{"compound": "Ba1 In2 P2 Sr1", "space_group": "P3m1", "method": "ML-HSE06", "predicted band gap [eV]": 0.67}
{"compound": "ZnBeS2", "space_group": "P-4n2", "method": "ML-HSE06", "predicted band gap [eV]": 4.11}
{"compound": "Cr3BO6", "space_group": "Pnma", "method": "ML-HSE06", "predicted band gap [eV]": 4.27}
{"compound": "ordered AlAs0.8P0.2", "space_group": "P21", "method": "ML-DD-RSH-CAM with spin-orbit coupling", "predicted band gap [eV]": 2.39}
{"compound": "Li2CaHfCl8", "space_group": "R-3", "method": "ML-HSE06", "predicted band gap [eV]": 5.31}
{"compound": "Ca1 Mo2 Ni1 Rh1", "space_group": "I-4m2", "method": "ML-HSE06", "predicted band gap [eV]": 0.00}
{"compound": "BaLiB3S6", "space_group": "Cc", "method": "ML-HSE06", "predicted band gap [eV]": 3.80}
{"compound": "Ca2 N2 Sr1", "space_group": "P1", "method": "ML-HSE06", "predicted band gap [eV]": 1.80}
{"compound": "C20H13ClS", "space_group": "P-1", "method": "ML-HSE06", "predicted band gap [eV]": 2.90}
{"compound": "ZnSeF6", "space_group": "Pnma", "method": "ML-HSE06", "predicted band gap [eV]": 6.18}
{"compound": "Cd4 S7", "space_group": "R3", "method": "ML-HSE06", "predicted band gap [eV]": 2.22}
{"compound": "Ce1 Cl1 O4 Sn2", "space_group": "P4/mmm", "method": "ML-HSE06", "predicted band gap [eV]": 0.87}
{"compound": "Ag7 Sb1 Se6", "space_group": "R3", "method": "ML-HSE06", "predicted band gap [eV]": 0.46}
{"compound": "Al9 As4 Cs3 Pd4", "space_group": "P21/m", "method": "ML-HSE06", "predicted band gap [eV]": 0.00}
{"compound": "Co1 P2 Sr2", "space_group": "I4/mmm", "method": "ML-HSE06", "predicted band gap [eV]": 0.87}
{"compound": "Au5 Cu1 Se3", "space_group": "P1", "method": "ML-HSE06", "predicted band gap [eV]": 0.00}
{"compound": "Y3AsS3", "space_group": "R3c", "method": "ML-HSE06", "predicted band gap [eV]": 1.44}
{"compound": "Ba1 Bi1 O6 Sr1 Y1", "space_group": "P42/n", "method": "ML-HSE06", "predicted band gap [eV]": 3.79}
{"compound": "CPtS4", "space_group": "P21/c", "method": "ML-HSE06 with spin-orbit coupling", "predicted band gap [eV]": 1.75}
{"compound": "Ge1 O6 Ti1 Zr1", "space_group": "P321", "method": "ML-HSE06", "predicted band gap [eV]": 4.43}
{"compound": "Mg3Ga2Cl8", "space_group": "C2/m", "method": "ML-HSE06", "predicted band gap [eV]": 4.83}
{"compound": "SrPuF6", "space_group": "Fm-3m", "method": "ML-HSE06", "predicted band gap [eV]": 4.10}
{"compound": "RbCeMo2O8", "space_group": "I-4", "method": "ML-HSE06", "predicted band gap [eV]": 2.98}
{"compound": "ordered Mg0.5Hg0.5Sb2", "space_group": "F222", "method": "ML-HSE06", "predicted band gap [eV]": 0.54}
{"compound": "V2ReSn3I3O12", "space_group": "C2/c", "method": "ML-HSE06", "predicted band gap [eV]": 1.32}
{"compound": "Ag2 Cu2 Ge9 O20", "space_group": "P-1", "method": "ML-HSEsol", "predicted band gap [eV]": 2.13}
{"compound": "Ba1 P4 Si1 Zn3", "space_group": "P-43m", "method": "ML-HSE06", "predicted band gap [eV]": 0.50}
{"compound": "Ag2ScAlSe4", "space_group": "Pmn21", "method": "ML-HSE06", "predicted band gap [eV]": 2.56}
{"compound": "O6 Pd1 S1 Sr1", "space_group": "P1", "method": "ML-HSE06", "predicted band gap [eV]": 2.75}
{"compound": "La1 N3 Sc2", "space_group": "C2/m", "method": "ML-HSE06", "predicted band gap [eV]": 0.85}
{"compound": "F6 Rb1 Tl2 Y1", "space_group": "Fddd", "method": "ML-HSE06", "predicted band gap [eV]": 5.26}
{"compound": "In1 Lu1 S3", "space_group": "P-1", "method": "ML-HSE06", "predicted band gap [eV]": 2.80}